Machine-learning estimates, not calculations

MgO in Fm-3m, 0 state of Mn interstitial, rock-salt
functional: ML-HSE06
long-range migration barrier: 0.27 eV

In2O3 in Ia-3, vacancy-mediated rhenium diffusion, bixbyite, on In's site, paired with a vacancy of In, charge -1
functional: estimated r2SCAN
hopping barrier for long-range diffusion: 3.15 eV

ZrSiO4 in I41/amd, Si on the O site next to a Be atom at an interstitial site
functional: ML-predicted HSE06
remark: shallow levels aren't counted
thermodynamic +2/+1 level above the valence band: 2.87 eV

zinc-blende GaAs in F-43m, Ti on Ga's site next to interstitial K
functional: ML-predicted HSE06
energy released by the reaction Ti_Ga(0) + K_i(+1) → Ti_Ga–K_i(+1): 0.12 eV

YF3 in Pnma, mobile interstitial As in the -1 charge state, orthorhombic
functional: ML-HSE06
diffusion barrier: 0.66 eV

cubic Sc2O3 in Ia-3, 1NN complex of Cd occupying one Sc site with substitutional Ta on the Sc site
functional: ML-estimated HSE06
remark: shallow levels aren't counted
ε(0/-1) above the valence band maximum: 4.98 eV

h-BN in P63/mmc, substitutional Be on the B site immediately neighbouring substitutional Sc on the B site
functional: estimated HSE06
binding energy with the Fermi level at the valence band's top: 1.3 eV

wurtzite AlN, single O interstitial as a nearest neighbour of I at a site normally held by N
functional: ML-estimated HSE06
remark: shallow levels aren't counted
E(0/-2) − E_VBM: 5.31 eV

Cu2O in Pn-3m, vacancy on the Cu sublattice and Ga on the Cu sublattice side by side
functional: ML-predicted HSE06
binding energy in the neutral charge state: 1.84 eV

4H-SiC, Au_Si substitution next to substitutional oxygen on the carbon sublattice
functional: estimated HSE06
binding energy (positive if they attract) (Au_Si(-2) + O_C(+2) → Au_Si–O_C(0)): 3.53 eV

monoclinic ZrO2 in P21/c, Cu_i defect in the first coordination shell of the Re-on-Zr substitution
functional: surrogate HSE06
remark: shallow levels aren't counted
(+4/+3) level measured from the valence band maximum: 2.02 eV

Hf0.5Zr0.5O2 in hafnia's polar orthorhombic form, with Hf and Zr in alternate (001) planes, In on Hf's site next to Ta on Zr's site
functional: estimated HSE06
binding energy (positive if they attract) (In_Hf(-1) + Ta_Zr(-1) → In_Hf–Ta_Zr(-2)): -0.04 eV

polar orthorhombic HfO2, interstitial Ni in the first coordination shell of the Mg-on-Hf substitution
functional: ML-HSE06
remark: shallow levels aren't counted
+2/+1 level relative to the VBM: 1.26 eV

Si2N2O in Cmc21, N on Si's site next to Ta on Si's site
functional: estimated HSE06
defect-pair binding energy for N_Si(+1) + Ta_Si(+1) → N_Si–Ta_Si(+2): -0.08 eV

zinc-blende AlAs, N_As-Nb_Al complex
functional: surrogate HSE06
energy gain upon N_As(0) + Nb_Al(0) → N_As–Nb_Al(0): 0.62 eV

zinc-blende InP in F-43m, missing indium atom paired with interstitial chromium
functional: estimated HSE06
binding energy (positive if they attract) (Fermi level at mid-gap): 2.5 eV